| formula | symmetry | system | method | remark | result |
|---|---|---|---|---|---|
| Ni5Be2TaMg3La9 | No. 31 | - | ML-r²SCAN | - | E_f -0.1 eV per atom |
| Rb2AuH2F | P4/mmm | (210) surface | ML-r²SCAN+rVV10 | - | ionization potential 3.7 eV |
| KGaSe2O8 | No. 12 | neutral K monovacancy, K-rich chemical potentials | ML-r²SCAN | - | formation energy E_f 6.5 eV |
| R-3 TiNb3O6(10-11)/C2/m arsenic telluride (001) interface | - | - | ML-r²SCAN+rVV10 with HSE06 band edges | - | VBO (TiNb3O6 relative to As2Te3) -0.4 eV |
| Cs2SiO4H2 | No. 2 | (100) face | ML-r²SCAN | - | ionization potential 4.7 eV |
| NbFeZrSc | No. 99 | - | ML-r²SCAN | - | intraband plasma frequency 3.7 eV |
| BiGaBa2Sb | No. 59 | - | ML-r²SCAN+rVV10 | - | bulk modulus K 30 GPa |
| monolayer tin disulfide in contact with nickel(100) | - | - | ML-r²SCAN+rVV10 with HSE06 band edges | this method failed a lab check | n-type Schottky barrier 0.7 eV |
| UCa3N4 | No. 13 | at 300 kelvin | ML-r²SCAN | - | κ_lat without phonon-isotope scattering 7 W/m-K |
| In0.375Al0.625P–AlAs0.3125P0.6875 heterointerface, pseudomorphic on InP(001) | - | - | ML-HSE06+SOC | this method failed a lab check | CBO (AlAs0.3125P0.6875 relative to In0.375Al0.625P) -0.2 eV |
| Sr2RaSe3 | No. 164 | Se-on-Sr antisite | ML-DD-RSH-CAM | further charges may be stable | (0/-) CTL above the VBM 2.2 eV |
| Pt3AlMg7Y4 | No. 1 | (001) face | ML-r²SCAN | - | surface energy 1.0 J/m² |
| Si0.875Ge0.125–Si0.40625Ge0.59375 heterointerface, pseudomorphic on Ge(110) | - | - | ML-HSE06+SOC | this method failed a lab check | CBO (Si0.40625Ge0.59375 relative to Si0.875Ge0.125) 0.3 eV |
| SrMg5Ti5Cu2Ag2Bi | R3m | - | ML-r²SCAN | - | E_f -0.1 eV per atom |
| Rb3NbTeS3 | Pnma | - | ML-r²SCAN+rVV10 | without LO-TO splitting | highest phonon wavenumber at q = 0 (without LO–TO splitting) 447 cm-1 |
| amorphous Si90Y10 oxynitride with 25% N | - | - | ML-r²SCAN | a learned potential made the glass | predicted band gap including tail states 3.7 eV |